Machine-learning estimates, not calculations

{"compound": "orthorhombic Y3Ge5(001) grown on tetragonal BaNb7O9(001)", "method": "surrogate r²SCAN+rVV10", "ideal work of separation [J/m²]": 1.16}
{"compound": "cubic K2PdCl6(111) grown on hexagonal ScAl3C3(0001)", "method": "surrogate r²SCAN+rVV10", "ideal work of separation [J/m²]": 2.3}
{"compound": "anti-ThCr2Si2-type Gd2BiO2(103) grown on orthorhombic PtGe2(010)", "method": "surrogate r²SCAN+rVV10", "ideal work of separation [J/m²]": 1.15}
{"compound": "hexagonal Zr5Si3(10-10) grown on monoclinic Bi2In4S9(100)", "method": "surrogate r²SCAN+rVV10", "remark": "this method failed a lab check: work of separation", "ideal work of separation [J/m²]": 2.02}
{"compound": "CaF2-type NiSi2(111) grown on hexagonal HfB2(0001)", "method": "surrogate r²SCAN+rVV10", "ideal work of separation [J/m²]": 4.22}
{"compound": "monoclinic NbSb2(20-1) grown on rhombohedral InSe(0001)", "method": "surrogate r²SCAN+rVV10", "remark": "this method failed a lab check: work of separation", "ideal work of separation [J/m²]": 0.26}
{"compound": "orthorhombic NiGe(011) grown on tetragonal NbRu(110)", "method": "surrogate r²SCAN+rVV10", "ideal work of separation [J/m²]": 3.65}
{"compound": "cubic Nb3Sn(110) grown on A15 Nb3Au(110)", "method": "surrogate r²SCAN+rVV10", "ideal work of separation [J/m²]": 5.29}
{"compound": "body-centered cubic Li(110) grown on orthorhombic MoGe2(100)", "method": "surrogate r²SCAN+rVV10", "ideal work of separation [J/m²]": 2.08}
{"compound": "L12 ScRh3(100) grown on cubic Laves phase YRh2(110)", "method": "surrogate r²SCAN+rVV10", "ideal work of separation [J/m²]": 4.09}
{"compound": "Pm-3m YPt3(110) on Fm-3m RaF2(111)", "method": "surrogate r²SCAN+rVV10", "remark": "this method failed a lab check: work of separation", "ideal work of separation [J/m²]": 1.69}
{"compound": "Pm-3m SmRh(110) on P4/nmm BiOF(001)", "method": "surrogate r²SCAN+rVV10", "remark": "this method failed a lab check: work of separation", "ideal work of separation [J/m²]": 1.4}
{"compound": "P-3m1 Ni2In3(0001) on P63/mmc Ti3Al(0001)", "method": "surrogate r²SCAN+rVV10", "ideal work of separation [J/m²]": 2.7}
{"compound": "tetragonal K2PdCl4(001) grown on SiO2(110) [I-42d]", "method": "surrogate r²SCAN+rVV10", "ideal work of separation [J/m²]": 0.64}
{"compound": "hexagonal TaSi2(0001) grown on monoclinic Co2Al9(101)", "method": "surrogate r²SCAN+rVV10", "ideal work of separation [J/m²]": 3.6}
{"compound": "I4/mcm TiSb2(110) on P63/mmc Os(10-10)", "method": "surrogate r²SCAN+rVV10", "ideal work of separation [J/m²]": 3.82}